Predictions of a model fitted to DFT for real and hypothetical materials (not simulated directly)

Crystal & Space group & Case & Theory & Remark & Result \\
\hline
rhombohedral ZnSnO$_{3}$ (zinc metastannate) & #167 & - & ML-r²SCAN+rVV10 & - & elastic constant (C33) 269 GPa \\
orthorhombic KPrNiO$_{3}$ & #63 & - & ML-r²SCAN+U shifted to the HSE06 gap & - & refractive index at 589 nm (along c) 1.93 \\
orthorhombic W$_{4}$CoIr$_{3}$ & #25 & - & ML-r2SCAN & - & interband ε2 (3 eV) 27.5 \\
monoclinic Sc$_{4}$Ag$_{2}$CuNi & #6 & - & ML-r2SCAN & - & reflectance (650 nm) 53.6 % \\
orthorhombic Ba$_{6}$Hg$_{3}$Mo$_{4}$W$_{2}$O$_{27}$ & #62 & O self-interstitial & ML-r²SCAN with HSE06 band edges & further charges may be stable & transition level below conduction band (+1/0) 2.85 eV \\
orthorhombic AgO$_{3}$ & #41 & - & ML-r2SCAN & - & size of hydrostatic d 4.11 pC/N \\
Ra3ZnRu2S9 & P63/mmc & - & ML-r2SCAN & - & isochoric specific heat at 298 K 0.287 J/(g K) \\
CoAu2Te5 & P2/m & - & ML-r²SCAN+rVV10 & - & magnetisation 0.017 T \\
cubic SrNiN$_{3}$ & #221 & - & ML-r²SCAN+U & - & spin polarisation at Fermi level 31 % \\
triclinic Na$_{6}$Mo$_{10}$O$_{33}$ & #2 & N replacing O & ML-r²SCAN with HSE06 band edges & further charges may be stable & transition level below conduction band (0/-1) 2.27 eV \\
tetragonal PtIn$_{4}$Sn & #141 & - & ML-r2SCAN & - & formation energy with spin-orbit coupling -0.27 eV/atom \\
tetragonal CuTiNH & #123 & - & ML-r2SCAN & - & elastic constant (C66) 122.3 GPa \\
monoclinic Ba$_{3}$Sr$_{18}$Tc$_{4}$Te$_{2}$O$_{36}$ & #10 & - & ML-r2SCAN & - & net moment 0.001 μB/atom \\
monoclinic Ba$_{3}$Sn$_{8}$In$_{3}$ & #12 & - & ML-r2SCAN & - & reflectance (550 nm) 64.7 % \\
tetragonal Mg$_{2}$SiAg$_{2}$Se$_{4}$S & #82 & calculated at 300 K & ML-r2SCAN & - & isochoric heat capacity 1.54 MJ/(m³ K) \\
monoclinic CuSbTeSe & #9 & - & ML-r2SCAN & - & largest clamped film e31f 0.41 C/m² \\
HfZr6Nb & Amm2 & - & ML-r2SCAN & - & interband ε2 (1.25 eV) 41.8 \\
orthorhombic CsBaB$_{3}$O$_{6}$ & #36 & calculated at 300 K & ML-r²SCAN+U & - & median lifetime (heat carriers) 3.40 ps \\
tetragonal Ta$_{2}$Sb$_{6}$PdRu$_{8}$Pt$_{3}$ & #123 & - & ML-r2SCAN & - & formation energy with spin-orbit coupling -0.24 eV/atom \\
Sr3Au7In2 & R-3m & - & ML-r2SCAN & - & elastic constant (C13) 58 GPa \\
rhombohedral CaY$_{2}$Cu$_{2}$Zn$_{7}$ & #166 & - & ML-r2SCAN & - & reflectance (650 nm) 74.7 % \\
triclinic KNa$_{2}$P$_{3}$H$_{6}$O$_{12}$ & #2 & - & ML-r2SCAN & - & universal anisotropy index 1.01 \\
cubic PdBe$_{3}$ & #221 & - & ML-r2SCAN & - & Young's modulus 189 GPa \\
tetragonal Mg$_{5}$In$_{4}$ & #139 & - & ML-r2SCAN & - & rms Fermi velocity 11.3 ×10⁵ m/s \\
triclinic Ca$_{8}$MgCd$_{7}$Te$_{16}$ & #1 & - & ML-r²SCAN+rVV10 & - & hole mass (along c) 0.84 m_e \\
tetragonal GeMo$_{2}$Pd$_{4}$Pt$_{4}$ & #114 & - & ML-r2SCAN & - & transverse sound speed 2.25 km/s \\
monoclinic NiP$_{2}$O$_{6}$ (nickel metaphosphate) & #12 & - & ML-r²SCAN shifted to the HSE06 gap & - & direct absorption at 589 nm 0.0 per μm \\
trigonal TlSrPuCl$_{6}$ & #163 & - & ML-r²SCAN+rVV10 & - & distance to the next conduction band of its spin 0.01 eV \\
tetragonal Co$_{3}$Au$_{4}$ & #139 & - & ML-r2SCAN & - & size of the spin polarisation at Fermi level 30.8 % \\
Al2Hf4N3 & P-3m1 & - & ML-r2SCAN & - & Young's modulus 260 GPa \\
orthorhombic La$_{2}$Ir$_{9}$Ni$_{16}$ & #71 & - & ML-r2SCAN & - & resistivity times mean free path along worst axis 20.1 ×10⁻¹⁶ Ω m² \\
rhombohedral Ca$_{2}$PCl & #166 & - & ML-r2SCAN & - & refractive index 2.24 \\